Neural-network predictions for known or invented materials (not calculations):

- amorphous 71SiO<sub>2</sub>-18.3La<sub>2</sub>O<sub>3</sub>-10.7TiO<sub>2</sub> (mol%): ML-r2SCAN meta-GGA (remark: a learned potential made the glass) estimated bandgap with tail states 3.6 eV